{"formula": "TlAuF4", "sg": "I4/mcm", "xc": "ML-r²SCAN with spin–orbit coupling", "bandgap (r2SCAN, SOC included) [eV]": 1.69}